Formula, Space group, Case, Theory, Remark, (+/0) defect level above the top of the valence band [eV]
NaCsO, "P4/nmm, no. 129", oxygen vacancy defect (Vac_O), ML-HSE06 hybrid DFT, further charges may be stable, 2.9
trigonal ordered TcSe0.5S1.5, "P3m1, #156", selenium on the technetium site, ML-HSE06 hybrid DFT, further charges may be stable, 0.1
K2LiCoH6, R-3m, Tm on K's site, ML-HSE06 hybrid DFT, further charges may be stable; 4f levels left out, 3.6
CuYTe2, "P3m1, no. 156", magnesium dopant on a copper site (Mg_Cu), ML-DD-RSH-CAM, further charges may be stable, 1.2
Mo4BiFr5O16, "C2/c, no. 15", bismuth-on-francium antisite defect (Bi_Fr), ML-HSE06 hybrid DFT, further charges may be stable, 3.9
lutetium tantalate (LuTaO4), "C2/c, no. 15", molybdenum dopant on a tantalum site (Mo_Ta), ML-HSE06 hybrid DFT, further charges may be stable, 3.3
HfPrSbO6, "P312, no. 149", oxygen vacancy defect (Vac_O), ML-DD-RSH-CAM, further charges may be stable; 4f levels left out, 3.9
Na2ScZnSn2S7, P3, interstitial Sn, ML-r2SCAN+rVV10 with HSE06 band edges, further charges may be stable, 1.0